Estimated by a model fitted to DFT

Formula & Space group & Case & Method & Remark & Result \\
\hline
wurtzite beryllium oxide & P63mc & Co–Ga defect pair (Co_i–Ga_Be) & estimated HSE06 & shallow levels aren't counted & transition level below conduction band (-1/-2) 1.6 eV \\
hexagonal lanthanum oxide & P-3m1 & Cu–Ge defect pair (Cu_i–Ge_La) & ML-predicted HSE06 & shallow levels aren't counted & transition level below conduction band (-2/-3) 0.4 eV \\
silicon & - & C–Mn defect pair (C_i–Mn_Si) & ML-predicted HSE06 & shallow levels aren't counted & transition level below conduction band (0/-1) 0.3 eV \\
germanium & - & Ti–S defect pair (Ti_Ge–S_Ge) & ML-predicted HSE06 & shallow levels aren't counted & transition level below conduction band (+2/+1) 0.55 eV \\
Cu2O & Pn-3m & F on O's site next to Zr on Cu's site & estimated HSE06 & shallow levels aren't counted & transition level below conduction band (+1/0) 1.75 eV \\
ceria (CeO2) & Fm-3m & As on O's site next to As on O's site & ML-estimated HSE06 & shallow levels aren't counted & transition level below conduction band (+8/+6) 2.65 eV \\
gallium nitride & - & Si–Se defect pair (Si_N–Se_N) & ML-HSE06 & shallow levels aren't counted & transition level below conduction band (+1/0) 1.97 eV \\
4H-silicon carbide & - & vanadium substituting for Si paired with Na substituting for Si & ML-estimated HSE06 & shallow levels aren't counted & transition level below conduction band (-2/-3) 0.64 eV \\
h-boron nitride & P63/mmc & Mn–C defect pair (Mn_i–C_i) & surrogate HSE06 & shallow levels aren't counted & transition level below conduction band (+1/0) 2.46 eV \\
baddeleyite-type hafnium oxide & - & S–Be defect pair (S_O–Be_Hf) & ML-predicted HSE06 & shallow levels aren't counted & transition level below conduction band (+6/+4) 5.03 eV \\
hafnon (hafnium silicate) & - & vacancy–Sn defect pair (Va_Si–Sn_Hf) & ML-predicted HSE06 & shallow levels aren't counted & transition level below conduction band (-4/-6) 0.96 eV \\
monoclinic zirconia & - & W–La defect pair (W_Zr–La_Zr) & ML-estimated HSE06 & shallow levels aren't counted & transition level below conduction band (+1/0) 2.04 eV \\
θ-Al2O3 & C2/m & Ba on Al's site next to Ga on Al's site & ML-HSE06 & shallow levels aren't counted & transition level below conduction band (+1/0) 5.47 eV \\
ordered Hf0.5Zr0.5O2 & Pc & Hf–Be defect pair (Hf_O–Be_Zr), ordered alloy phase & estimated HSE06 & shallow levels aren't counted & transition level below conduction band (+2/0) 1.79 eV \\
fluorite calcium fluoride & - & Si–Ni defect pair (Si_Ca–Ni_Ca) & ML-predicted HSE06 & shallow levels aren't counted & transition level below conduction band (-1/-2) 1.9 eV \\
C-type yttrium oxide & - & Ti–Sn defect pair (Ti_Y–Sn_Y) & estimated HSE06 & shallow levels aren't counted & transition level below conduction band (+3/+2) 5.61 eV \\
zinc-blende Si0.5Ge0.5 & F-43m & O–F defect pair (O_i–F_i), ordered alloy phase & ML-estimated HSE06 & shallow levels aren't counted & transition level below conduction band (+1/-1) 0.71 eV \\
cubic indium oxide & - & Ca–Br defect pair (Ca_In–Br_O) & surrogate HSE06 & shallow levels aren't counted & transition level below conduction band (+3/+2) 2.18 eV \\
zinc oxide & - & C–Be defect pair (C_O–Be_Zn) & ML-HSE06 & shallow levels aren't counted & transition level below conduction band (+4/+2) 1.85 eV \\
aluminum nitride & - & Y–O defect pair (Y_Al–O_N) & ML-HSE06 & shallow levels aren't counted & transition level below conduction band (0/-1) 0.65 eV \\
β-silicon nitride & - & O–Ga defect pair (O_i–Ga_Si) & ML-estimated HSE06 & shallow levels aren't counted & transition level below conduction band (+1/0) 5.56 eV \\
gallium arsenide & - & F–Cd defect pair (F_As–Cd_Ga) & estimated HSE06 & shallow levels aren't counted & transition level below conduction band (+1/-1) 0.34 eV \\